{"compound": "glassy As25Sb6Se21Te48", "method": "ML-r2SCAN+D3", "remark": "a learned potential made the glass", "formation energy [eV/atom]": 0.06}